Estimates from a network trained on simulations (not first-principles results):

When SrCaPb4 (Pm) is calculated with ML-r²SCAN, the bulk modulus is 34 GPa.
When Ba6CaCu3B8O22 (Pbca) is calculated with ML-r²SCAN, the bulk modulus is 75 GPa.
When Zr₆Sc₄Te₆As₇ (I4/mmm) is calculated with ML-r2SCAN+rVV10, the bulk modulus is 67 GPa.
We ran ML-r2SCAN+U on La₅Sb₂O₁₂ (C2) and found that its bulk modulus is 124 GPa.
We ran ML-r2SCAN+rVV10 on TaNb₂Ga₄P₂ (Pm) and found that its bulk modulus is 154 GPa.
We ran ML-r²SCAN on Y7RhPd40Sn8 (I4/mmm) and found that its bulk modulus is 146 GPa.
We ran ML-r²SCAN on Ca₄ScAg₂Sb₃ (R3c) and found that its bulk modulus is 46 GPa.
When NaInSn2P4 (I-4) is calculated with ML-r²SCAN, the bulk modulus is 51 GPa.
When Lu2PtO4 (Pa-3) is calculated with ML-r2SCAN+D4, the bulk modulus is 176 GPa.
We ran ML-r²SCAN on MgHf₁₅In₁₆ (Cm) and found that its bulk modulus is 100 GPa.
We ran ML-PBEsol on Sr₆In₃Cu₄Se₁₀ (P2₁/c) and found that its bulk modulus is 48 GPa.
We ran ML-r²SCAN on Hf₂Ni₉Al (P4/mmm) and found that its bulk modulus is 200 GPa.
We ran ML-r²SCAN on Sc2GeS (Cc) and found that its bulk modulus is 87 GPa.
We ran ML-r²SCAN on GdHfNbO₆ (P-31c) and found that its bulk modulus is 156 GPa.
When YSc₂AuN (P4/mmm) is calculated with ML-r²SCAN, the bulk modulus is 119 GPa.
We ran ML-r²SCAN on MgBa₅S₈ (F-43m) and found that its bulk modulus is 37 GPa.